Learned estimates of DFT results for known or invented materials.

At the ML-r2SCAN+U level, Ag2PdF6 in P42/mnm shows a hole density of states mass of 9.7 m_e.

At the ML-r2SCAN meta-GGA level, KGa2Cu2Si4N11 in P1 shows a volume of 11.8 Å³/atom.